# Surrogate-model predictions

monoclinic Ni<sub>3</sub>Sn<sub>4</sub>(20-1) on top of tetragonal MnIr(110) by ML-r²SCAN+rVV10 (remark: this method failed a lab check) => ideal work of separation (W<sub>sep</sub>) 3.27 J/m2
trigonal Ca<sub>2</sub>HfN<sub>2</sub> [P-3m1], (11-20) surface plane by ML-r²SCAN => E<sub>vac</sub> − E<sub>F</sub> 2.57 eV
orthorhombic K<sub>3</sub>Cu<sub>2</sub>Cl<sub>7</sub> [Ccce], (001) surface plane, from the bulk band edges by ML-HSE => ionization potential 7.70 eV
double-layer IrSe<sub>2</sub> by ML-r²SCAN+rVV10 (remark: this method failed a lab check) => work of adhesion (W<sub>ad</sub>) 0.612 J/m2
monoclinic Sr<sub>5</sub>Fe<sub>3</sub>F<sub>19</sub> [Cc], (010) surface plane, from the bulk band edges by ML-HSE => ionization potential 9.20 eV
rhombohedral Cs<sub>2</sub>CeNa<sub>2</sub>Te<sub>4</sub> [R3] by ML-r²SCAN+rVV10 => effective mass (holes) 2.83 mₑ
Fm-3m NaH(100) on P63/mmc AgAlO2(10-10) by ML-r²SCAN+rVV10 (remark: this method failed a lab check) => ideal work of separation (W<sub>sep</sub>) 0.53 J/m2
Ta6CuSn4Mo3S26 [P63/mcm] by ML-r²SCAN => predicted band-gap energy 0.00 eV
orthorhombic Rb<sub>2</sub>Ag<sub>2</sub>ZrTe<sub>4</sub> [C222] by ML-r²SCAN+rVV10 => effective mass (holes) 0.67 mₑ
single-layer PdSe<sub>2</sub>/TaN(110) by ML-r²SCAN+rVV10 => work of adhesion W<sub>adh</sub> for rigid separation 4.66 J/m2
monoclinic Cu<sub>5</sub>GaO<sub>4</sub> [C2], neutral Cu vacancy defect, Cu-rich by ML-r²SCAN => E<sub>form</sub> 0.29 eV
amorphous Ta80In12Al8 oxide by ML-r²SCAN+rVV10 (remark: a learned potential made the glass) => formation energy -2.94 eV/atom
cubic W [Im-3m], dilute-limit Zr incorporation by ML-r²SCAN => solution enthalpy referenced to the pure solute element 0.12 eV
Sc3Ru4In [Im-3m] by ML-r²SCAN => Drude plasma energy ħΩ_p 5.54 eV
amorphous Hf0.7Ga0.3O1.85 on AlGaAs2 by ML-r²SCAN with hybrid band edges (remark: a learned potential made the glass; this method failed a lab check) => electron barrier height 0.95 eV
amorphous Ge<sub>11</sub>As<sub>5</sub>Sb<sub>30</sub>Se<sub>54</sub> by ML-r²SCAN+rVV10 (remark: a learned potential made the glass) => formation energy -0.14 eV/atom
TiN(001) bonded to monoclinic tungsten trioxide-type WO<sub>3</sub>(001) by ML-r²SCAN+rVV10 (remark: this method failed a lab check) => separation work 1.32 J/m2
Zr2MoO7 [P4/mbm] by ML-r²SCAN => predicted band-gap energy 1.65 eV
La3AuIn3 [C2/m], (001) surface by ML-RPBE => adsorption energy of atomic nitrogen at the GGA-RPBE level -1.17 eV
double-layer TaNiTe<sub>3</sub> by ML-r²SCAN+rVV10 (remark: this method failed a lab check) => work of adhesion (W<sub>ad</sub>) 0.351 J/m2
monoclinic Sc<sub>2</sub>SnO<sub>5</sub> [P2<sub>1</sub>/c], at 300 K by ML-r²SCAN => isotope-pure lattice thermal conductivity (LTC) 6.2 W/(m·K)
Al<sub>3</sub>Sc(111) bonded to Ru-terminated caesium chloride-type RuSi(111) by ML-r²SCAN+rVV10 (remark: this method failed a lab check) => separation work 2.93 J/m2
amorphous 60TiO<sub>2</sub>·40GeO<sub>2</sub> by ML-r²SCAN with HSE06's shift (remark: a learned potential made the glass; this method failed a lab check) => predicted Tauc gap 4.31 eV
tetragonal K<sub>2</sub>NaCrO<sub>4</sub> [I-4], at 300 K by ML-r²SCAN+U => isotope-pure lattice thermal conductivity (LTC) 1.26 W/(m·K)